Surrogate-model predictions

At the ML-r2SCAN+rVV10 level, tetragonal copper indium sulfide (110)/cubic LuNiSb (110) shows an ideal work of separation (W_sep) of 1.7 J m⁻².

According to ML-r2SCAN+rVV10, tetragonal tantalum tetratelluride (110)/tetragonal bismuth oxyselenide (101) (remark: this method failed a lab check: work of separation) has an ideal work of separation (W_sep) of 0.2 J m⁻².